Approximate values: calculated results with some random noise added.

For reference, the approximate r2SCAN unrelaxed W$_{sep}$ for the interface between crystalline Re and a-Al$_{2}$O$_{3}$, interfacial oxygen 7 nm⁻² (remark: a learned potential made the glass) is about 1.25 J m⁻².
Method: approximate r2SCAN; property: unrelaxed W$_{sep}$; structure: W3Ir on amorphous HfO2 (remark: a learned potential made the glass); value: 3.43 J m⁻².
This section concerns the interface between largely disordered NiTa and a-HfO$_{2}$ (remark: a learned potential made the glass), whose unrelaxed W$_{sep}$ in approximate r2SCAN is about 3.54 J m⁻².
At the approximate r2SCAN level, the unrelaxed W$_{sep}$ for crystalline HfAlN2 on amorphous Al2O3 with 4.5 O/nm² between them (remark: a learned potential made the glass) is about 4.21 J m⁻².
Approximate r2SCAN+rVV10 puts the unrelaxed work of adhesion for 1L-phosphorene supported on Y (0001) (remark: the sheet didn't stay whole) at about 3.50 J m⁻².
Approximate r2SCAN+rVV10 unrelaxed work of adhesion for 1L-h-BN supported on Td-WTe$_{2}$: about 0.89 J m⁻².
System: largely disordered RuSr on amorphous ZrO2 with 2 O/nm² between them (remark: a learned potential made the glass); functional: approximate r2SCAN; unrelaxed W$_{sep}$: 3.66 J m⁻².
The approximate r2SCAN unrelaxed W$_{sep}$ for Ru3Zr on amorphous HfO2 (remark: a learned potential made the glass) is about 3.48 J m⁻².
The unrelaxed work of adhesion obtained with approximate r2SCAN+rVV10 for 1L-SnO supported on Ti (11-20) (remark: the sheet didn't stay whole) is about 3.21 J m⁻².
The unrelaxed W$_{sep}$ obtained with approximate r2SCAN for the interface between crystalline Zr$_{3}$TaN$_{4}$ and a-Al$_{2}$O$_{3}$, interfacial oxygen 4.5 nm⁻² (remark: a learned potential made the glass) is 4.6 J m⁻².
The approximate r2SCAN+rVV10 number for the unrelaxed work of adhesion of monolayer α-In2Se3 (tetrahedral In down) on CoSi2(111) is 0.3 J m⁻².
The short answer is that the approximate r2SCAN unrelaxed W$_{sep}$ for the interface between NiPt and a-SiO$_{2}$ (remark: a learned potential made the glass) is about 1.01 J m⁻².
According to approximate r2SCAN+rVV10, the unrelaxed work of adhesion for 1L-phosphorene supported on AuIn$_{2}$ (111) equals about 0.15 J m⁻².
The unrelaxed work of adhesion that approximate r2SCAN+rVV10 assigns to 1L-antimonene supported on Zr (10-10) (remark: the sheet didn't stay whole) is 5.02 J m⁻².
We report the approximate r2SCAN unrelaxed W$_{sep}$ for largely disordered AlHf on amorphous Al2O3 with 2 O/nm² between them (remark: a learned potential made the glass) as 2.51 J m⁻².
Q: What is the approximate r2SCAN unrelaxed W$_{sep}$ for the interface between largely disordered Al and a-Al$_{2}$O$_{3}$, interfacial oxygen 7 nm⁻² (remark: a learned potential made the glass)? A: about 3.12 J m⁻².
For a system consisting of monolayer WSSe (S side down) on Sb(0001), the approximate r2SCAN+rVV10 unrelaxed work of adhesion is about 0.65 J m⁻².
